Machine-learning estimates, not calculations

Si-I, substitutional Be impurity next to a substitutional Ga impurity; ML-estimated HSE06; binding energy (positive if they attract) (Be_Si(-2) + Ga_Si(-1) + h⁺ → Be_Si–Ga_Si(-2)) -0.18 eV
CuAu-I ordered InGaAs2 (P-4m2), C on As's site next to Mn on Ga's site, an ordered alloy; surrogate HSE06; binding energy (positive if they attract) (C_As(-1) + Mn_Ga(0) → C_As–Mn_Ga(-1)) 0.03 eV
AlN (P63mc), P migration by the interstitial mechanism, wurtzite, charge +3; ML-r2SCAN; migration barrier 1.48 eV
α-quartz SiO2 (P3221), Fe on Si's site next to interstitial Cu; ML-HSE06 (remark: shallow levels aren't counted); transition level above valence band (+1/0) 2.66 eV
rutile TiO₂, Mn replacing Ti next to a Ti antisite on the O site; surrogate HSE06; binding energy (positive if they attract) (Fermi level at the host's own trapped hole's level) 0.11 eV
β-Si₃N₄, La replacing Si next to a vacant N site; ML-HSE06; binding energy (positive if they attract) (La_Si(-1) + v_N(0) → La_Si–v_N(-1)) 2.74 eV
zinc-blende GaAs, P replacing As next to the Cu interstitial; ML-predicted HSE06; binding energy (positive if they attract) (P_As(0) + Cu_i(-1) → P_As–Cu_i(-1)) 0.22 eV
alpha-Al₂O₃ (R-3c), Be replacing Al next to Zn replacing Al; ML-estimated HSE06 (remark: shallow levels aren't counted); transition level above valence band (+2/+1) 0.19 eV
HfO₂ (Pca2₁), F replacing O next to the Cu interstitial; ML-predicted HSE06 (remark: shallow levels aren't counted); transition level above valence band (+2/0) 4.67 eV
h-BN, Be replacing B next to Sr replacing B; ML-estimated HSE06 (remark: shallow levels aren't counted); transition level above valence band (+1/0) 0.72 eV
wurtzite GaN, Ge replacing Ga next to the Cu interstitial; ML-predicted HSE06; binding energy (positive if they attract) (Fermi level at the valence band's top) -1.05 eV
rutile GeO₂ (P4₂/mnm), C replacing O next to Ga replacing Ge; ML-HSE06; binding energy (positive if they attract) (Fermi level at the conduction band's bottom) -1.08 eV